Within ML-r²SCAN, rhombohedral Ag2Zn(PbO3)2 in No. 148 is found to have a largest phonon frequency in the Brillouin zone of 567 cm^-1.

monoclinic MnP2O7 in No. 14 was studied in ML-r²SCAN, where its largest phonon frequency in the Brillouin zone equals 1249 cm^-1.

Mg15Ga6Se9S14 in P63/mmc was studied in ML-r2SCAN+rVV10, where its largest phonon frequency in the Brillouin zone equals 430 cm^-1.

Within ML-r2SCAN+rVV10, triclinic C16H14N4O5 in No. 1 is found to have a largest phonon frequency in the Brillouin zone of 3356 cm^-1.

Within ML-r²SCAN, tetragonal Zr5Sb4 in No. 92 is found to have a largest phonon frequency in the Brillouin zone of 237 cm^-1.

Within ML-r²SCAN, tetragonal YAg4Al8 in No. 139 is found to have a largest phonon frequency in the Brillouin zone of 352 cm^-1.

Mg8Rh4Cr in Fd-3m was studied in ML-r²SCAN, where its largest phonon frequency in the Brillouin zone equals 329 cm^-1.

Within ML-r2SCAN+rVV10, trigonal BaCa2P2 in No. 164 is found to have a largest phonon frequency in the Brillouin zone of 323 cm^-1.